Surrogate-model predictions

Calculations on the ZrPtGe(100)/ZnSe(110) interface with surrogate r²SCAN+rVV10 (remark: this method failed a lab check: work of separation) yield a work of separation of 2.04 J/m².